Estimates, from a fitted model

For each compound: ML-estimated dielectric constant; ML-estimated band gap [electronvolts]; ML-estimated rigidity modulus [gigapascals]; ML-estimated volume per atom V₀ [Å^3]
YbTiSb0.8Ta0.2O6 24.7 3.55 82 11.79
Ga2FeGe3O10 8.5 3.29 43.4 12.61
Pbcn Ti0.25Pt0.25Hf0.1875Zr0.0625Sn0.25O2 21.9 2.30 87 11.28
NiBi2Br8 9.1 1.94 7.7 31.7
InCl3 6.4 5.10 7.8 26.5
La2Cu3As4O16 9.6 2.89 33.8 13.30
CaIn0.4Au0.6Cl5 5.9 2.44 7.2 27.4
Ba2YbNbCe0.0171La0.0009O6.036 34.5 3.87 72 14.75
P-6m2 HoHS 15.6 2.64 72 15.05
NiAlVO5 8.6 2.40 70 10.77
Ba2CoSi2S7 9.5 2.69 19.9 24.2
Ca3Sn3Ge3Pb2O17 24.4 3.58 45.9 13.49
LiMg3LaTe5O20 11.3 3.79 57 12.22
Pnma CeTiSbO6 26.7 2.60 64 12.98
V14S17 17.7 0.40 58 15.55
Fe0.97Al0.03O 20.8 1.50 51 10.12